Values estimated by a neural network for known or invented materials (not calculations):

We ran an ML model of a dielectric-dependent hybrid + spin-orbit coupling on the SrZrO₃–KTa₀.₅Nb₀.₅O₃ heterointerface, strained to BaHf₀.₇₅Sn₀.₂₅O₃ (001) (remark: this method failed a lab check) and found that its conduction band offset ΔE_c (positive if lower in SrZrO₃) is -2.2 eV.

When PdTe₂/1L-MoSSe (S side down) is calculated with ML-r2SCAN+rVV10, the work of separation without relaxation is 0.3 J/m^2.

We ran ML-DFT (r2SCAN) on a-W₀.₅₁Y₀.₄₉ (remark: a learned potential made the glass) and found that its energy of formation from the elements is 0.4 eV atom⁻¹.

We ran ML-DFT (r2SCAN) on AgPtTeO₆ in C2/c (at T = 300 K) and found that its κ_lat without phonon-isotope scattering is 10 W m⁻¹ K⁻¹.

We ran ML-r2SCAN with HSE06 band edges on the MoAl₅/Si(110) contact (remark: this method failed a lab check) and found that its n-type SBH is 0.5 eV.

When largely disordered Zr₃Pt/ZrO₂ is calculated with ML-DFT (r2SCAN) (remark: a learned potential made the glass), the ideal work of separation with unrelaxed surfaces is 4.4 J/m^2.

We ran ML-r2SCAN+rVV10 on rhombohedral CuAlO₂(011̄2)/CdGeAs₂(100) (remark: this method failed a lab check) and found that its W_sep is 0.6 J/m^2.

We ran ML-r2SCAN+rVV10 on Mg4GeSe3S4 in P2 and found that its bulk modulus B_0 is 49 GPa.

When a CaCd₂As₂(0001)/Si(100) junction is calculated with ML-r2SCAN+rVV10 with HSE06 band edges, the valence band offset ΔE_v (positive if lower in Si) is 0.1 eV.

When wurtz-kesterite Li₂ZnSnS₄ is calculated with ML-r2SCAN+rVV10, without spin-orbit coupling, over all directions, the electron effective mass is 0.5 m0.

We ran ML-r2SCAN+rVV10 on AgSbS in Pnma and found that its estimated energy band gap is 0.2 eV.

When Ti16Te5Se35 in P-1 is calculated with ML-r2SCAN+rVV10, the rigidity modulus is 20 GPa.

We ran ML-hybrid DFT (HSE06) on the (010) surface of SnGeSe2 in Pm (from the bulk band edges) and found that its IP is 4.6 eV.

We ran ML-r2SCAN+rVV10 on ZnTiO₃(0001)/LaNi₂(111) (remark: this method failed a lab check) and found that its W_sep is 2.6 J/m^2.

We ran ML-DFT (r2SCAN) on the (10-10) surface of YAg3Al2 in P6/mmm and found that its WF is 3.8 eV.

When CuS(0001)/BaMoO₄(001) is calculated with ML-r2SCAN+rVV10 (remark: this method failed a lab check), the W_sep is 0.6 J/m^2.